Formula; Method; Remark; Effective work function of the metal on the dielectric [eV]
AlTi on amorphous HfO2; ML-r2SCAN meta-GGA; "a learned potential made the glass; this method failed a lab check"; 3.6
Fe3Os on Al2O3, with 4.5 interfacial O atoms per nm²; ML-r2SCAN meta-GGA; "a learned potential made the glass; this method failed a lab check"; 5.1
largely disordered CaNb on Al2O3; ML-r2SCAN meta-GGA; "a learned potential made the glass; this method failed a lab check"; 3.2
SbV3 on HfO2; ML-r2SCAN meta-GGA; "a learned potential made the glass; this method failed a lab check"; 4.0
Mn3Mg on amorphous Al2O3; ML-r2SCAN meta-GGA; "a learned potential made the glass; this method failed a lab check"; 3.5
crystalline Ta3NbC4 on HfO2, with 4.5 interfacial O atoms per nm²; ML-r2SCAN meta-GGA; "a learned potential made the glass; this method failed a lab check"; 4.0
AuSb on amorphous ZrO2; ML-r2SCAN meta-GGA; "a learned potential made the glass; this method failed a lab check"; 4.6
crystalline YZrCo2 on amorphous HfO2; ML-r2SCAN meta-GGA; "a learned potential made the glass; this method failed a lab check"; 3.5
crystalline CuN on HfO2; ML-r2SCAN meta-GGA; "a learned potential made the glass; this method failed a lab check"; 4.4
AlLa on Al2O3; ML-r2SCAN meta-GGA; "a learned potential made the glass; this method failed a lab check"; 3.4
Pd3In on amorphous Al2O3; ML-r2SCAN meta-GGA; "a learned potential made the glass; this method failed a lab check"; 4.7
crystalline TaTlN2 on amorphous Al2O3 with 2 O/nm² between them; ML-r2SCAN meta-GGA; "a learned potential made the glass; this method failed a lab check"; 4.5
Tc3Pt on amorphous Al2O3; ML-r2SCAN meta-GGA; "a learned potential made the glass; this method failed a lab check"; 4.5
CoRu on HfO2, with 2 interfacial O atoms per nm²; ML-r2SCAN meta-GGA; "a learned potential made the glass; this method failed a lab check"; 4.7
ScW on amorphous ZrO2 with 2 O/nm² between them; ML-r2SCAN meta-GGA; "a learned potential made the glass; this method failed a lab check"; 3.5
largely disordered TaAl on ZrO2; ML-r2SCAN meta-GGA; "a learned potential made the glass; this method failed a lab check"; 3.8
Mo3Cu on amorphous SiO2; ML-r2SCAN meta-GGA; "a learned potential made the glass; this method failed a lab check"; 4.0
Nb3Pd on HfO2; ML-r2SCAN meta-GGA; "a learned potential made the glass; this method failed a lab check"; 3.8
crystalline Tc3Ta on Al2O3; ML-r2SCAN meta-GGA; "a learned potential made the glass; this method failed a lab check"; 4.4
OsRu on HfSiO4, with 2 interfacial O atoms per nm²; ML-r2SCAN meta-GGA; "a learned potential made the glass; this method failed a lab check"; 5.0
crystalline Ru3VC4 on Al2O3; ML-r2SCAN meta-GGA; "a learned potential made the glass; this method failed a lab check"; 4.4
AlSc on ZrO2; ML-r2SCAN meta-GGA; "a learned potential made the glass; this method failed a lab check"; 3.6
crystalline TiW on ZrO2, with 4.5 interfacial O atoms per nm²; ML-r2SCAN meta-GGA; "a learned potential made the glass; this method failed a lab check"; 3.8
Zr3Sb on HfO2; ML-r2SCAN meta-GGA; "a learned potential made the glass; this method failed a lab check"; 3.5